A fitted model's guesses for real and hypothetical materials (not calculations):

When a nickel disilicide (111) (Fm-3m)/gallium antimonide (110) (F-43m) Schottky contact is calculated with ML-r²SCAN+rVV10 with HSE06 band edges (remark: this method failed a lab check), the Schottky barrier to the conduction band is 0.46 eV.